Estimated by a model fitted to DFT

Within ML-predicted r²SCAN, migration of the Fe_Zn–V_Zn pair in ZnTe (q = -1) is found to have a migration barrier of 1.3 eV.
Within ML-HSE06, Sb on Mg's site next to interstitial vanadium (V, which isn't a vacancy) in MgO in Fm-3m (remark: shallow levels aren't counted) is found to have an E_CBM - E(6+/5+) of 5.2 eV.
An interstitial vanadium atom complexed with a fluorine substitutional on oxygen in ZnO was studied in ML-estimated HSE06, where its association energy for Fermi level in the middle of the gap (positive = bound) equals -1.04 eV.
Within ML-HSE06, an interstitial vanadium atom complexed with a carbon substitutional on germanium in α-quartz GeO₂ in P3₁21 is found to have an association energy for C_Ge× + vanadiumᵢ× -> (C_Ge–vanadiumᵢ)× (positive = bound) of 1.67 eV.
A phosphorus substitutional on oxygen complexed with a beryllium substitutional on gallium (PO–BeGa) in monoclinic Ga₂O₃ was studied in estimated HSE06 (remark: shallow levels aren't counted), where its E_CBM - E(4+/2+) equals 2.19 eV.
An yttrium substitutional on gallium complexed with a hafnium substitutional on gallium (YGa–HfGa) in GaN was studied in surrogate HSE06, where its association energy for neutral pair from neutral constituents (positive = bound) equals 0.07 eV.
A cadmium substitutional on indium complexed with an aluminum substitutional on indium (CdIn–AlIn) in InP was studied in ML-estimated HSE06, where its association energy for Fermi level in the middle of the gap (positive = bound) equals 0.01 eV.
Within ML-predicted HSE06, a chlorine substitutional on oxygen complexed with a boron substitutional on silicon (ClO–BSi) in orthorhombic Si₂N₂O in Cmc2₁ is found to have an association energy for Fermi level in the middle of the gap (positive = bound) of 2.2 eV.
Within surrogate HSE06, nitrogen at a substitutional site complexed with magnesium at a substitutional site (NGe–MgGe) in Ge is found to have an association energy for Fermi level at the valence band maximum (positive = bound) of 1.89 eV.
Migration of the cobalt interstitial in hexagonal La₂O₃ in P3̄m1 (q = +2) was studied in surrogate HSE06, where its migration barrier equals 0.92 eV.
An interstitial hydrogen atom complexed with a rhenium substitutional on gallium (Hᵢ–Re_Ga) in GaP was studied in ML-predicted HSE06, where its association energy for Fermi level in the middle of the gap (positive = bound) equals 0.77 eV.
An interstitial sodium atom complexed with a vacancy on the oxygen sublattice (Naᵢ–V_O) in baddeleyite (ZrO₂) was studied in estimated HSE06, where its association energy for neutral pair from neutral constituents (positive = bound) equals 1.12 eV.
Within ML-HSE06, a vacancy on the arsenic sublattice complexed with a calcium substitutional on gallium (VAs–CaGa) in GaAs is found to have an association energy for Fermi level in the middle of the gap (positive = bound) of 1.2 eV.
Within ML-predicted r²SCAN, migration of the K_Al–V_Al pair in AlN (q = -5) is found to have a migration barrier of 2.81 eV.
Within estimated HSE06, an interstitial hydrogen atom complexed with a tantalum substitutional on aluminum (Hᵢ–Ta_Al) in rhombohedral LaAlO₃ in R3̄c (remark: shallow levels aren't counted) is found to have an E(3+/+) - E_VBM of 3.54 eV.
Migration of the tantalum interstitial in garnet Y₃Al₅O₁₂ in Ia3̄d (q = +5) was studied in ML-predicted r²SCAN, where its migration barrier equals 2.15 eV.
Within ML-predicted HSE06, Ni on Cd's site next to Sn on Cd's site in zinc-blende CdTe in F-43m (remark: shallow levels aren't counted) is found to have an E(2+/0) - E_VBM of 0.85 eV.
Within ML-estimated HSE06, a lithium substitutional on hafnium complexed with a lanthanum substitutional on hafnium (LiHf–LaHf) in monoclinic HfZrO₄ in Pc (alloy with ordered site occupancy) is found to have an association energy for Fermi level at the host's own trapped hole's level (positive = bound) of 1.15 eV.
A strontium substitutional on gallium complexed with an arsenic substitutional on gallium (SrGa–AsGa) in GaSb was studied in ML-estimated HSE06 (remark: shallow levels aren't counted), where its E(0/-) - E_VBM equals 0.56 eV.
Interstitial Co next to interstitial Co in diamond cubic Si in Fd-3m was studied in ML-HSE06, where its association energy for Coᵢ× + Coᵢ× -> (Coᵢ–Coᵢ)× (positive = bound) equals 0.52 eV.
Migration of the Co_C–V_C pair in 4H-SiC in P6₃mc (q = +2) was studied in ML-HSE06, where its migration barrier equals 5.21 eV.
A zinc substitutional on indium complexed with a copper substitutional on indium (ZnIn–CuIn) in bixbyite In₂O₃ in Ia3̄ was studied in surrogate HSE06 (remark: shallow levels aren't counted), where its E(0/-) - E_VBM equals 1.22 eV.
Migration of the N_O–V_O pair in tetragonal SrTiO₃ in I4/mcm (q = +3) was studied in ML-r²SCAN, where its migration barrier equals 1.1 eV.
Within surrogate HSE06, an interstitial sodium atom complexed with an interstitial fluorine atom (Naᵢ–Fᵢ) in quartz (SiO₂) in P3₂21 is found to have an association energy for Fᵢ′ + Naᵢ• -> (Fᵢ–Naᵢ)× (positive = bound) of 1.41 eV.